Estimated by a model fitted to DFT

## SiC [F-43m], interstitial Bi diffusion, 3C, charge +3
ML-estimated r2SCAN results
migration barrier: 3.51 eV